Neural-network predictions for possibly hypothetical materials.

ML-r2SCAN run on U2OsAl3 (space group Imm2) finished: interband ε2 (2 eV) = 25.0
ML-r2SCAN run on SrRu2Te2Sm (space group P4/mmm) finished: interband ε2 (2 eV) = 13.0